Estimates for ideal, clean interfaces

## P6322 Ni3N(10-11) on P63/mmc BaNiO3(10-10)
surrogate r²SCAN+rVV10 results
remark: this method failed a lab check: work of separation
interfacial work of separation: 1.6 J m-2

## hexagonal NbGe$_2$(0001)/cubic GaSb(110) interface
surrogate r²SCAN+rVV10 results
remark: this method failed a lab check: work of separation
interfacial work of separation: 1.4 J m-2

## hexagonal Ti$_3$Se$_4$(11$\bar{2}$0)/orthorhombic Ni$_2$Si(101) interface
surrogate r²SCAN+rVV10 results
interfacial work of separation: 1.6 J m-2

## hexagonal Cd(0001)/hexagonal BaAgP(0001) interface
surrogate r²SCAN+rVV10 results
remark: this method failed a lab check: work of separation
interfacial work of separation: 0.6 J m-2

## P21/c Ba2Bi2O5(100) on R-3m RbNdO2(0001)
surrogate r²SCAN+rVV10 results
interfacial work of separation: 0.4 J m-2

## orthorhombic Ag$_2$GeS$_3$(100)/cubic GaAs(110) interface
surrogate r²SCAN+rVV10 results
interfacial work of separation: 0.4 J m-2

## hexagonal BaAg$_5$(10$\bar{1}$0)/orthorhombic Ni$_2$Si(001) interface
surrogate r²SCAN+rVV10 results
interfacial work of separation: 2.2 J m-2

## cubic LuRh$_2$(110)/tetragonal HfO$_2$(001) interface
surrogate r²SCAN+rVV10 results
remark: this method failed a lab check: work of separation
interfacial work of separation: 2.1 J m-2

## P4/mmm NbIr(100) on Cmcm CaTi2O4(001)
surrogate r²SCAN+rVV10 results
interfacial work of separation: 2.5 J m-2

## R-3m Pt3Te4(0001) on I41/amd TbPO4(100)
surrogate r²SCAN+rVV10 results
remark: this method failed a lab check: work of separation
interfacial work of separation: 0.3 J m-2

## orthorhombic Pd$_2$B(101)/rhombohedral Ca$_2$PI(10$\bar{1}$4) interface
surrogate r²SCAN+rVV10 results
remark: this method failed a lab check: work of separation
interfacial work of separation: 1.3 J m-2

## cubic Mo(110)/cubic NaI(100) interface
surrogate r²SCAN+rVV10 results
remark: this method failed a lab check: work of separation
interfacial work of separation: 0.7 J m-2

## orthorhombic ScGe(111)/cubic GaP(110) interface
surrogate r²SCAN+rVV10 results
remark: this method failed a lab check: work of separation
interfacial work of separation: 1.2 J m-2

## hexagonal YbSi$_2$(10$\bar{1}$1)/cubic LaZn(100) interface
surrogate r²SCAN+rVV10 results
interfacial work of separation: 2 J m-2

## cubic CuI(110)/cubic BeS(110) interface
surrogate r²SCAN+rVV10 results
interfacial work of separation: 0.2 J m-2

## Fm-3m HfC(100) on Im-3m Li(100)
surrogate r²SCAN+rVV10 results
interfacial work of separation: 1.5 J m-2

## cubic TiRe(110)/tetragonal La$_2$BiO$_2$(101) interface
surrogate r²SCAN+rVV10 results
interfacial work of separation: 2.1 J m-2

## Fm-3m Rb2PtCl6(100) on Fm-3m CaO(100)
surrogate r²SCAN+rVV10 results
interfacial work of separation: 0.2 J m-2

## W(111) [Im$\bar{3}$m]/trigonal MgBe$_2$N$_2$(0001) interface
surrogate r²SCAN+rVV10 results
remark: this method failed a lab check: work of separation
interfacial work of separation: 1.6 J m-2

## orthorhombic Cu$_3$Al(001)/cubic Ni(100) interface
surrogate r²SCAN+rVV10 results
interfacial work of separation: 4.1 J m-2

## P-31m Ta2N(10-10) on Pnma GdAlO3(100)
surrogate r²SCAN+rVV10 results
remark: this method failed a lab check: work of separation
interfacial work of separation: 2.5 J m-2

## tetragonal Ir$_3$Si(110)/cubic NbRh$_3$(100) interface
surrogate r²SCAN+rVV10 results
interfacial work of separation: 7.1 J m-2

## rhombohedral Ni$_3$C(11$\bar{2}$3)/cubic TmTl(110) interface
surrogate r²SCAN+rVV10 results
interfacial work of separation: 3.3 J m-2

## P63/mcm Ti5Si3(10-11) on Pnma ZrGe(010)
surrogate r²SCAN+rVV10 results
interfacial work of separation: 3.2 J m-2